Surrogate-model predictions

Crystal & Symmetry & System & Method & Result \\
\hline
zinc monoxide (ZnO) & - & Na_Zn-P_O pair & surrogate HSE & binding energy Eb (positive = bound) for (Na_Zn–P_O) (q = +6) from Na_Zn (q = -1) + P_O (q = +3) + 4 h⁺ 4.45 eV \\
rutile GeO2 & P42/mnm & Zr on Ge's site next to interstitial Li & estimated HSE & binding energy Eb (positive = bound) for neutral defects 0.09 eV \\
bixbyite diindium trioxide & Ia3̄ & Te_O-V_In pair & estimated HSE & binding energy Eb (positive = bound) for (Te_O–V_In) (q = 0) from Te_O (q = 0) + V_In (q = 0) 4.06 eV \\
sapphire (aluminum(III) oxide) & - & Lu_Al-P_Al pair & ML-HSE & binding energy Eb (positive = bound) for neutral defects 0.53 eV \\
2H-MoS2 & P63/mmc & Ti on Mo's site next to interstitial O & ML-estimated HSE & binding energy Eb (positive = bound) for neutral defects 0.45 eV \\
β-gallium sesquioxide & - & Ca_Ga-Niᵢ pair & ML-HSE & binding energy Eb (positive = bound) for neutral defects 3.16 eV \\
aluminium nitride (AlN) & - & N_Al-Sr_Al pair & surrogate HSE & binding energy Eb (positive = bound) for neutral defects 2.76 eV \\
α-quartz silicon(IV) oxide & P3₂21 & As_Si-Se_O pair & ML-estimated HSE & binding energy Eb (positive = bound) for (As_Si–Se_O) (q = -1) from As_Si (q = -1) + Se_O (q = 0) 1.16 eV \\
gallium monoarsenide (GaAs) & - & Nb_Ga-Sb_Ga pair & surrogate HSE & binding energy Eb (positive = bound) for (Nb_Ga–Sb_Ga) (q = +3) from Nb_Ga (q = +1) + Sb_Ga (q = +2) -0.47 eV \\
rutile (titanium(IV) oxide) & - & Ga_Ti-Ni_Ti pair & ML-estimated HSE & binding energy Eb (positive = bound) for Fermi level at the host's own trapped hole's level 0.48 eV \\
4H-carborundum & - & In_C-W_C pair & ML-estimated HSE & binding energy Eb (positive = bound) for (In_C–W_C) (q = +3) from In_C (q = +1) + W_C (q = +2) -0.09 eV \\
hexagonal lanthanum sesquioxide & P3̄m1 & Se_O-Y_La pair & ML-estimated HSE & binding energy Eb (positive = bound) for EF at the CBM 0.13 eV \\